Estimates from a network trained on simulations for known or invented materials (not calculations).

At the ML-r²SCAN, quasi-harmonic to first order level, Mg2VFe5B2 [P4/mbm] shows a mean linear thermal expansion coefficient at 300 K from r2SCAN of 11.5 10⁻⁶/K.